A fitted model's guesses for possibly hypothetical materials (not calculations).

| Crystal | Symmetry | System | Method | Remark | Result |
|---|---|---|---|---|---|
| BaAl2Sb2 | P63/mmc | - | ML-r²SCAN+rVV10 | - | formation energy -0.6 eV/atom |
| amorphous P49Si35Ba16 oxide | - | - | ML-r²SCAN+rVV10 | a learned potential made the glass | formation energy -2.7 eV/atom |
| K0.5Ag0.5NbO3/SrHfO3 interface, strained to SrTiO3 (001) | - | - | an ML model of a dielectric-dependent hybrid + SOC | this method failed a lab check | electron barrier from the first layer into the second 2.9 eV |
| R32 Ni3S2(10-11)/Ima2 Ba2In2O5(100) contact | - | - | ML-r²SCAN+rVV10 with HSE06 band edges | this method failed a lab check | electron barrier 1.0 eV |
| Ag8In3O6 | P-3, trigonal | V_{O}^{0} defect, O-rich chemical potentials | ML-r²SCAN | - | formation energy 2.2 eV |
| KLi2O4P | Pnma, orthorhombic | - | ML-r²SCAN | without LO-TO splitting | highest zone-center phonon 1118 cm-1 |
| Gd4Ru2O11 | Cmme | - | ML-r²SCAN | without LO-TO splitting | highest zone-center phonon 782 cm-1 |
| Pmmn Cu3Al(100)/P63/mmc K3P(0001) contact | - | - | ML-r²SCAN+rVV10 with HSE06 band edges | this method failed a lab check | electron barrier 0.4 eV |
| CdSe/In0.0625Al0.9375As interface, strained to In0.875Al0.125As (001) | - | - | ML-HSE06 + SOC | this method failed a lab check | electron barrier from the first layer into the second 0.8 eV |
| CsN15Y4Zr8 | C2/m, monoclinic | - | ML-r²SCAN | - | shear modulus 45 GPa |
| Ge3N4 | P31c | C on N's site | ML-r²SCAN with HSE06 band edges | further charges may be stable | transition level above valence band (0/-1) 2.2 eV |
| Ti(0001) on CaO(110) (rock salt structure) | - | - | ML-r²SCAN+rVV10 with HSE06 band edges | - | electron barrier 1.1 eV |